formula	symmetry	system	method	remark	result
PbTcF6	C2/m	-	ML-DFT-r2SCAN	without LO-TO splitting	highest phonon wavenumber at q = 0 (without LO–TO splitting) 606 cm-1
KCo2S2	Cm	-	ML-DFT-r2SCAN	-	average linear thermal expansion coefficient at 300 K 18.8 ppm/°C
Mg3ZrO5	Pca21	-	ML-DFT-r2SCAN	-	static dielectric constant κ 21.4
Li2PdO2(031) surface	#71	-	ML-DFT-r2SCAN	-	surface energy 0.85 J m⁻²
ZrAl3(001)/RbYS2(0001) stack	-	-	ML-r²SCAN+rVV10	this method failed a lab check	ideal work of separation (W_sep) 0.27 J m⁻²
C15 YbNi2	-	-	ML-PBEsol with spin–orbit coupling	-	intrinsic resistivity at 300 K 18.3 μΩ-cm
SrBePtO4(100) surface	#62	-	ML-DFT-r2SCAN	-	valence band maximum below the vacuum level 3.37 eV
Mn7Cu	#229	(Cu_Mn + Mn_Cu) defect complex, charge: 0	ML-DFT-r2SCAN	-	total energy change on exchanging the positions of two nearby atoms -0.19 eV
Pb(100)/1L-SnSe2 junction	-	-	ML-r²SCAN+rVV10 with HSE06 band edges	this method failed a lab check	ΦBn 0.06 eV
CaCu2Si(101) surface	#62	-	ML-DFT-r2SCAN	-	workfunction 2.58 eV
TaRuAs	F-43m	Se on As's site	ML-DFT-HSE06	further charges may be stable	charge-state transition level (+/0) referenced to the VBM 1.31 eV
Na2BaP2S6·8H2O(11-1) surface	#15	from the bulk band edges	ML-DFT-HSE06	-	valence band maximum below the vacuum level 6.25 eV